All values below are estimates from a machine-learned model of what the named method would give, not calculations or measurements. Some random noise has been added.

This section concerns interstitial zirconium neighboring a chlorine-for-phosphorus substitution in ZB InP, whose binding energy (positive if they attract) (between neutral defects) in estimated HSE06 is 0.66 eV.
The binding energy (positive if they attract) (between neutral defects) that estimated HSE06 assigns to Zn on Ge's site next to interstitial Nb in diamond-cubic Ge (Fd-3m) is about 1.6 eV.
In estimated r²SCAN, the work of separation associated with a film of iridium(111) on ruthenium diboride (110) (ruthenium diboride structure) with 3.0 atoms of F per square nanometre at the interface (remark: not checked against measurements) is 1.6 J/m^2.
The segregation energy per dopant atom that estimated r²SCAN assigns to the C interstitial at the junction of erbium and SiGe(001) (remark: an idealized interface) is about -3.5 eV.
With the estimated HSE06 functional, the binding energy (neutral defects, energy released on pairing) for a Ti_{i}-O_{C} pair in 4H-SiC (#186) works out to 1.9 eV.
The table lists the estimated r²SCAN dopant segregation energy for the In_Ge substitutional defect in the interfacial region of cobalt disilicide/germanium(110) (remark: an idealized interface) as about -0.97 eV.
As for the complex formed by substitutional Re on the Ge site and a S interstitial defect ($\mathrm{Re_{Ge}}$–$\mathrm{S_{i}}$) in zinc blende Si$_{0.5}$Ge$_{0.5}$ (F-43m, ordered alloy), the pairing energy (positive if bound) for neutral defects with estimated HSE06 comes out at 1.03 eV.
Going by estimated r²SCAN, the work of separation after relaxation for the iridium(111)/gallium nitride (10-10) (wurtzite structure) boundary decorated with Ti at 11.2 atoms per nm² (remark: not checked against measurements) should be about 3.05 J/m^2.
The estimated HSE06 number for the binding energy of the added interstitial of the defect in diamond-cubic Ge made by adding the C interstitial to a vacancy with three In on neighbouring lattice sites (remark: all defects neutral) is 3.6 eV.
Question: For a complex of one vacancy and two Se and two In on adjoining lattice sites in Si, what is the total complex binding energy (summed formation energies of the neutral constituents minus that of the neutral cluster) in estimated HSE06? Answer: about 8.3 eV.
Within the estimated HSE06 approximation, the binding energy (positive if they attract) (between neutral defects) for the Ga-Y pair (Ga_{Si}–Y_{Si}) in silicon-I takes the value about 0.8 eV.
